formula & theory & remark & result \\
\hline
PdCoO$_2$/CdZnTe$_2$ (110) & ML-DFT-r2SCAN & - & areal energy density of the interface -1.1 J m-2 \\
TcBa on amorphous SiO2 & ML-DFT-r2SCAN & a learned potential made the glass; this method failed a lab check & gate electrode EWF 2.8 eV \\